Estimates for ideal, clean interfaces

tetragonal AgIn₅Se₈(001) with a cubic vanadium nitride (100) overlayer by surrogate r2SCAN+rVV10 (remark: this method failed a lab check: work of separation) → work of interfacial separation 0.7 J m-2
Ta(110) on Y-ended YB2(11−21) (aluminium diboride structure) by surrogate r2SCAN+rVV10 (remark: this method has passed no lab check, and failed one on pairs that react) → work of separation (WoS) 2.3 J m-2
silica(101) [I4̄2d] with a cubic sodium telluride (111) overlayer by surrogate r2SCAN+rVV10 → work of interfacial separation 1.4 J m-2
Pm-3n Nb3Sn(100) on Fm-3m NaCl(100) by surrogate r2SCAN+rVV10 (remark: this method failed a lab check: work of separation) → work of interfacial separation 0.6 J m-2
orthorhombic aluminum tantalate (010) with a cubic ceria(111) overlayer by surrogate r2SCAN+rVV10 → work of interfacial separation 1.1 J m-2
I4/mmm ZrH2(112) on I4/mmm VNi3(112) by surrogate r2SCAN+rVV10 → work of interfacial separation 3.4 J m-2
tetragonal trinickel phosphide (100) with a tungsten(100) [Im3̄m] overlayer by surrogate r2SCAN+rVV10 → work of interfacial separation 5.5 J m-2
monoclinic SrGa₄O₇(100) with a monoclinic niobium diantimonide (201̄) overlayer by surrogate r2SCAN+rVV10 (remark: this method failed a lab check: work of separation) → work of interfacial separation 1.1 J m-2
orthorhombic dicalcium silicide (001) with a hexagonal Ru₇B₃(101̄0) overlayer by surrogate r2SCAN+rVV10 (remark: this method failed a lab check: work of separation) → work of interfacial separation 3.3 J m-2
cubic NdCd(110) with a cubic yttrium phosphide (100) overlayer by surrogate r2SCAN+rVV10 → work of interfacial separation 1.4 J m-2
I4/mmm Ba3In2O6(001) on R-3m LaCuO2(01-12) by surrogate r2SCAN+rVV10 → work of interfacial separation 0.8 J m-2
orthorhombic Bi₂Al₄O₉(010) with a tetragonal TiGa₃(001) overlayer by surrogate r2SCAN+rVV10 (remark: this method failed a lab check: work of separation) → work of interfacial separation 1.5 J m-2
cubic beryllium selenide (100) with a cubic lead(100) overlayer by surrogate r2SCAN+rVV10 (remark: this method failed a lab check: work of separation) → work of interfacial separation 0.6 J m-2
cubic LaPd₃(111) with a hexagonal ZrNi₃(101̄0) overlayer by surrogate r2SCAN+rVV10 → work of interfacial separation 3.3 J m-2
cubic ScAuSn(110) with a hexagonal Pt₂B(0001) overlayer by surrogate r2SCAN+rVV10 (remark: this method failed a lab check: work of separation) → work of interfacial separation 3.3 J m-2
cubic palladium diantimonide (100) with a cubic ruthenium aluminide (100) overlayer by surrogate r2SCAN+rVV10 → work of interfacial separation 3.5 J m-2